Task: estimate the ML-r2SCAN+rVV10 with HSE06 band edges result for the PbWO4(101)/Al3Sc(111) interface.
Answer: E_c − E_F at the interface 1.38 eV

Task: estimate the ML-r2SCAN+rVV10 with HSE06 band edges result for Nb(110) on Ti-ended CaTiO3(010) (orthorhombic perovskite structure).
Answer: E_c − E_F at the interface 0.25 eV

Task: estimate the ML-r2SCAN+rVV10 with HSE06 band edges result for the BaSO4(100)/Ti(0001) interface.
Answer: E_c − E_F at the interface 2.42 eV

Q: What does ML-r2SCAN+rVV10 with HSE06 band edges give for the BaWO4(001)/Ti(0001) interface?
A: The E_c − E_F at the interface is 1.32 eV.

Q: What does ML-r2SCAN+rVV10 with HSE06 band edges give for the WO3(−101)/CuAu(101) interface?
A: The E_c − E_F at the interface is 0.06 eV.

Q: What does ML-r2SCAN+rVV10 with HSE06 band edges give for Cr(110) on LiF(110) (rock salt structure)?
A: The E_c − E_F at the interface is 5.23 eV.

Task: estimate the ML-r2SCAN+rVV10 with HSE06 band edges result for the NaTaO3(010)/AgMg(110) interface.
Answer: E_c − E_F at the interface 0.15 eV

Q: What does ML-r2SCAN+rVV10 with HSE06 band edges give for Pt(001) on LaAlO3(10−14) (rhombohedral perovskite structure)?
A: The E_c − E_F at the interface is 2.37 eV.

Q: What does ML-r2SCAN+rVV10 with HSE06 band edges give for Al3Sc(111) on HfO2(001) (baddeleyite structure)?
A: The E_c − E_F at the interface is 1.34 eV.

Q: What does ML-r2SCAN+rVV10 with HSE06 band edges give for the PbO(001)/Cu(001) interface?
A: The E_c − E_F at the interface is 0.65 eV.

Task: estimate the ML-r2SCAN+rVV10 with HSE06 band edges result for the rutile-structured SiO2(110)/Cd(0001) interface.
Answer: E_c − E_F at the interface 2.51 eV

Q: What does ML-r2SCAN+rVV10 with HSE06 band edges give for the BaO-terminated BaSnO3(001)/Ir(001) interface?
A: The E_c − E_F at the interface is -0.04 eV.

Q: What does ML-r2SCAN+rVV10 with HSE06 band edges give for the SrO(110)/Re(0001) interface?
A: The E_c − E_F at the interface is 1.33 eV.

Task: estimate the ML-r2SCAN+rVV10 with HSE06 band edges result for the NaTaO3(010)/CoAl(110) interface.
Answer: E_c − E_F at the interface 0.42 eV

Task: estimate the ML-r2SCAN+rVV10 with HSE06 band edges result for the β-gallia-structured Ga2O3(010)/Ru(0001) interface.
Answer: E_c − E_F at the interface 1.14 eV

Q: What does ML-r2SCAN+rVV10 with HSE06 band edges give for the ZrSiO4(100)/W(110) interface?
A: The E_c − E_F at the interface is 1.95 eV.

Q: What does ML-r2SCAN+rVV10 with HSE06 band edges give for the corundum-structured Ga2O3(11−20)/Ba(110) interface?
A: The E_c − E_F at the interface is 0.04 eV.

Task: estimate the ML-r2SCAN+rVV10 with HSE06 band edges result for Cu3Au(111) on LiF(110) (rock salt structure).
Answer: E_c − E_F at the interface 6.16 eV

Q: What does ML-r2SCAN+rVV10 with HSE06 band edges give for the CdF2(111)/Rh(001) interface?
A: The E_c − E_F at the interface is 0.76 eV.

Q: What does ML-r2SCAN+rVV10 with HSE06 band edges give for the YPO4(100)/Cu(001) interface?
A: The E_c − E_F at the interface is 3.47 eV.

Q: What does ML-r2SCAN+rVV10 with HSE06 band edges give for the SrF2(111)/Ni(111) interface?
A: The E_c − E_F at the interface is 3.50 eV.

Q: What does ML-r2SCAN+rVV10 with HSE06 band edges give for the YAlO3(100)/Cd(0001) interface?
A: The E_c − E_F at the interface is 3.03 eV.

Task: estimate the ML-r2SCAN+rVV10 with HSE06 band edges result for Mo(110) on LaScO3(010) (orthorhombic perovskite structure).
Answer: E_c − E_F at the interface 2.29 eV

Q: What does ML-r2SCAN+rVV10 with HSE06 band edges give for the NaTaO3(010)/Sb(0001) interface?
A: The E_c − E_F at the interface is 1.43 eV.

Task: estimate the ML-r2SCAN+rVV10 with HSE06 band edges result for the YF3(111)/Pt3Sn(111) interface.
Answer: E_c − E_F at the interface 4.79 eV

Task: estimate the ML-r2SCAN+rVV10 with HSE06 band edges result for the BaO(110)/Ir(001) interface.
Answer: E_c − E_F at the interface 1.04 eV

Task: estimate the ML-r2SCAN+rVV10 with HSE06 band edges result for the rutile-structured TiO2(101)/Cu3Au(111) interface.
Answer: E_c − E_F at the interface 0.44 eV

Q: What does ML-r2SCAN+rVV10 with HSE06 band edges give for the Ta3N5(011)/Au(001) interface?
A: The E_c − E_F at the interface is 0.29 eV.

Task: estimate the ML-r2SCAN+rVV10 with HSE06 band edges result for the tetragonal zirconia-structured ZrO2(101)/Fe(110) interface.
Answer: E_c − E_F at the interface 1.64 eV

Task: estimate the ML-r2SCAN+rVV10 with HSE06 band edges result for Pd(111) on NaF(001) (rock salt structure).
Answer: E_c − E_F at the interface 4.70 eV

Task: estimate the ML-r2SCAN+rVV10 with HSE06 band edges result for the NaTaO3(120)/Ag(001) interface.
Answer: E_c − E_F at the interface 0.04 eV

Q: What does ML-r2SCAN+rVV10 with HSE06 band edges give for the BaO(001)/In(101) interface?
A: The E_c − E_F at the interface is 0.90 eV.